Properties predicted by machine learning for materials that may not exist (not calculations).

ML-DFT (r2SCAN) run on GaWSn3 (I4mm) finished: electrical resistivity at 300 K = 45 μΩ-cm
ML-DFT (r2SCAN) run on Sc5In2Si (P-6) finished: electrical resistivity at 300 K = 100 μΩ-cm
ML-DFT (r2SCAN) run on CaLaSi4 (I-4m2) finished: electrical resistivity at 300 K = 26 μΩ-cm
ML-DFT (r2SCAN) run on NbMo6S8 (R-3) finished: electrical resistivity at 300 K = 226 μΩ-cm
ML-DFT (r2SCAN) run on Ta8Os3Ru3 (F222) finished: electrical resistivity at 300 K = 58 μΩ-cm
ML-DFT (r2SCAN) run on TaNi2Te2 (Pnma) finished: electrical resistivity at 300 K = 64 μΩ-cm
ML-DFT (r2SCAN) run on Ca3CeGa4Si4 (F222) finished: electrical resistivity at 300 K = 76 μΩ-cm
ML-DFT (r2SCAN) run on La4As2Br3 (P-3m1) finished: electrical resistivity at 300 K = 84 μΩ-cm
ML-PBEsol + SOC run on SrZn3Sb3 (Pmmn) finished: electrical resistivity at 300 K = 61 μΩ-cm
ML-DFT (r2SCAN) run on LaYN (P4_2/mnm) finished: electrical resistivity at 300 K = 43 μΩ-cm
ML-DFT (r2SCAN) run on Hf4C3 (Cmmm) finished: electrical resistivity at 300 K = 19 μΩ-cm
ML-PBEsol + SOC run on BGeS (P4/nmm) finished: electrical resistivity at 300 K = 18 μΩ-cm
ML-PBEsol + SOC run on Ba2ZnFeBPt (P2_13) finished: electrical resistivity at 300 K = 109 μΩ-cm
ML-DFT (r2SCAN) run on Hf2Zr2Tc4Ag4Pt3 (I4/m) finished: electrical resistivity at 300 K = 29 μΩ-cm
ML-PBEsol + SOC run on ScMnZn2 (Fd-3m) finished: electrical resistivity at 300 K = 53 μΩ-cm
ML-DFT (PBEsol) run on Sc10NiIr (P-4) finished: electrical resistivity at 300 K = 218 μΩ-cm
ML-DFT (r2SCAN) run on MgScCdS3 (P2/m) finished: electrical resistivity at 300 K = 62 μΩ-cm
ML-DFT (PBEsol) run on Mg2Cu3Si (P63/mmc) finished: electrical resistivity at 300 K = 7 μΩ-cm
ML-DFT (r2SCAN) run on O5Ti3Ni (Pmmm) finished: electrical resistivity at 300 K = 60 μΩ-cm
ML-DFT (r2SCAN) run on Sr5Ag4In4 (I4/m) finished: electrical resistivity at 300 K = 63 μΩ-cm
ML-DFT (r2SCAN) run on CaY3Sn2P2Ru2 (I4/mmm) finished: electrical resistivity at 300 K = 51 μΩ-cm
ML-DFT (r2SCAN) run on Mn4S3Ga2 (P2/c) finished: electrical resistivity at 300 K = 123 μΩ-cm
ML-DFT (r2SCAN) run on Sc4SbS3 (R-3m) finished: electrical resistivity at 300 K = 52 μΩ-cm
ML-DFT (r2SCAN) run on BaPdCu (P-6m2) finished: electrical resistivity at 300 K = 12 μΩ-cm